Values estimated by a neural network (not simulated directly):

[ML-r²SCAN] Mg7BeGe2Bi3As5 (space group I-4): largest longitudinal e = 0.09 C/m²
[ML-r²SCAN] Sr5Cr4Bi6Pd3O32 (space group R3): largest longitudinal e = 1.83 C/m²
[ML-r²SCAN] ZnSi3C2N2 (space group P-4m2): largest longitudinal e = 0.19 C/m²
[ML-r²SCAN] ScTi2Si2BO11 (space group P31): largest longitudinal e = 0.65 C/m²